crystal, symmetry, case, theory, remark, result
Ga3AlP4, I-42m, "Mg on Al's site, in the growth that favours it most", ML-r2SCAN with HSE06 band edges, further charges may be stable, formation energy with Fermi level in mid gap 0.49 eV
NaAg2SbSeS3, Pc, -, ML-DFT (r2SCAN), -, formation energy -0.41 eV per atom
monolayer MoSe₂ contacted by Cd(101̄0), -, -, ML-r2SCAN+rVV10, -, unrelaxed work of separation 0.43 J/m²
VRu₇, #187, "Ru vacancy (Vac_Ru) diffusion, path: the easiest", ML-r2SCAN on a learned potential's paths, -, migration barrier 1.86 eV
Zr(0001) on ZrO2(111) (baddeleyite structure), -, -, ML-r2SCAN+rVV10 with HSE06 band edges, -, electron barrier 0.90 eV
K₄Sc₃BiS₈, #166, "interchange of one Bi atom and one Sc atom, charge: 0", ML-r2SCAN+rVV10, -, energy to exchange two nearby atoms 0.05 eV
ordered La₃In₀.₇₅Al₀.₂₅, #123, -, ML-DFT (r2SCAN), -, bulk modulus 36.5 GPa
RbLaSnTeSe₅, #4, -, ML-G0W0 with spin-orbit coupling, -, estimated band gap 1.71 eV
amorphous Be₀.₅Zr₀.₅O₀.₉₁N₀.₃₉ on a 4H-SiC substrate, -, -, ML-r2SCAN with hybrid band edges, a learned potential made the glass; this method failed a lab check, electron barrier 0.09 eV
(0001)-oriented MnFe₅Ge₃ surface, #162, -, ML-RPBE, -, adsorption energy of N by RPBE 0.36 eV
(112̄)-oriented CuNi₄₀RhTe₃₂ surface, #6, -, an ML model of the study of adsorption in HSE06+D4 (starting from r2SCAN's structures), -, adsorption energy of CH3 by HSE06+D4 0.57 eV
Ti₃MoMn₄, #123, -, ML-DFT (r2SCAN), -, formation energy -0.04 eV per atom
amorphous TiTeS (atomic ratio Ti:Te:S = 40:23:37), -, -, ML-r2SCAN+rVV10, a learned potential made the glass, Young's modulus 53 GPa
"SrTiₓGe₁₋ₓO₃ (x = 0.25)/AgNbO₃ heterojunction, pseudomorphic on KNbO₃(001)", -, -, an ML model of a dielectric-dependent hybrid+SOC, this method failed a lab check, hole barrier from the first layer into the second -0.57 eV
Co₂SbSe, #187, -, ML-r2SCAN+rVV10, -, bulk modulus 119 GPa
PbMo₂O₆, #225, -, ML-DFT (r2SCAN), -, plasma energy in r2SCAN 4.76 eV